Estimated by a model fitted to DFT

Compound	Symmetry	Case	Functional	Remark	(-/2-) level relative to the valence band maximum [eV]
α-Al2O3	R-3c	Na on Al's site next to a vacancy of O	ML-HSE06	shallow levels aren't counted	5.41